ML estimates for real and hypothetical materials

Si-terminated X1 oxyorthosilicate-structured La₂SiO₅(010)/Ag(001) interface by ML-r2SCAN+rVV10 (remark: this method failed a lab check) -> W_sep 0.67 J/m^2
C-terminated antiperovskite-structured Ti₃AlC(111)/Bi(0001) interface by ML-r2SCAN+rVV10 (remark: this method failed a lab check) -> W_sep 1.26 J/m^2
B-terminated CuAl2-structured Ta₂B(001)/Co(0001) interface by ML-r2SCAN+rVV10 (remark: this method failed a lab check) -> W_sep 4.74 J/m^2
C40-structured TaSi₂(0001)/Cd(0001) interface by ML-r2SCAN+rVV10 (remark: this method failed a lab check) -> W_sep 1.76 J/m^2
Cr(110) on ZnF2(100) (rutile structure) by ML-r2SCAN+rVV10 (remark: this method failed a lab check) -> W_sep 1.73 J/m^2
monazite-structured LaPO₄(010)/Re(0001) interface by ML-r2SCAN+rVV10 (remark: this method failed a lab check) -> W_sep 0.79 J/m^2
Ta-terminated TaN(10−12) (tungsten carbide type)/Mo(110) interface by ML-r2SCAN+rVV10 (remark: this method failed a lab check) -> W_sep 4.56 J/m^2
SrO-terminated cubic perovskite-structured SrTiO₃(001)/Ba(110) interface by ML-r2SCAN+rVV10 (remark: this method failed a lab check) -> W_sep 1.04 J/m^2
fluorite-structured CeO₂(111)/CuAu(101) interface by ML-r2SCAN+rVV10 (remark: this method failed a lab check) -> W_sep 1.03 J/m^2
Ti-terminated 211 MAX-structured Ti₂AlN(0001)/La(111) interface by ML-r2SCAN+rVV10 (remark: this method failed a lab check) -> W_sep 2.96 J/m^2
Pd(111) on Al-ended AlB2(10−14) (aluminium diboride structure) by ML-r2SCAN+rVV10 (remark: this method failed a lab check) -> W_sep 3.88 J/m^2
Cu(001) on NiGe(111) (MnP structure) by ML-r2SCAN+rVV10 (remark: this method failed a lab check) -> W_sep 2.77 J/m^2